Machine-learning estimates, not calculations

surrogate r2SCAN+rVV10 run on cubic ErMg (111)/cubic AgI (110) interface (remark: this method failed a lab check: work of separation) finished: work of separation = 1.93 J/m²
surrogate r2SCAN+rVV10 run on cubic Au (100)/rhombohedral PtTe (0001) interface finished: work of separation = 1.22 J/m²
surrogate r2SCAN+rVV10 run on trigonal Sb2Te (0001)/tetragonal Y2BiO2 (103) interface finished: work of separation = 0.59 J/m²
surrogate r2SCAN+rVV10 run on tetragonal TiGa3 (001)/TaN (10-10) (P-6m2) interface finished: work of separation = 2.36 J/m²
surrogate r2SCAN+rVV10 run on cubic Cu (111)/cubic NdHg (100) interface finished: work of separation = 2.47 J/m²
surrogate r2SCAN+rVV10 run on P4/mmm MnPd(110) on Pnma GeSe(001) (remark: this method failed a lab check: work of separation) finished: work of separation = 1.53 J/m²
surrogate r2SCAN+rVV10 run on cubic RuAl (100)/cubic Ti3InN (100) interface finished: work of separation = 7.18 J/m²
surrogate r2SCAN+rVV10 run on orthorhombic Cr3C2 (001)/tetragonal Zr3Te (110) interface finished: work of separation = 4.29 J/m²
surrogate r2SCAN+rVV10 run on hexagonal NbN (10-11)/trigonal BaMg2P2 (0001) interface (remark: this method failed a lab check: work of separation) finished: work of separation = 2.25 J/m²
surrogate r2SCAN+rVV10 run on rhombohedral Sb2TeSe2 (0001)/rhombohedral KPrO2 (0001) interface finished: work of separation = 0.36 J/m²
surrogate r2SCAN+rVV10 run on Im-3m K(110) on I-43d Bi4Si3O12(110) (remark: this method failed a lab check: work of separation) finished: work of separation = 1.32 J/m²
surrogate r2SCAN+rVV10 run on Sc (0001) in contact with AlN (11−20) (remark: this method failed its lab check) finished: work of separation = 2.8 J/m²